Output of a DFT surrogate for possibly hypothetical materials.

When CaFeO4 (Pbca) is calculated with ML-r²SCAN+U shifted to the HSE06 gap, the predicted excess of the optical onset over the energy gap is 0.042 eV.
When Pb2SiO6 (C2/c) is calculated with ML-r²SCAN shifted to the HSE06 gap, the predicted excess of the optical onset over the energy gap is 0.311 eV.
We ran ML-r²SCAN+rVV10 shifted to the HSE06 gap on Hg2OS (P3) and found that its predicted excess of the optical onset over the energy gap is 0.329 eV.
When LiSr(NH2)3 (P21/c) is calculated with ML-r²SCAN shifted to the HSE06 gap, the predicted excess of the optical onset over the energy gap is 0.152 eV.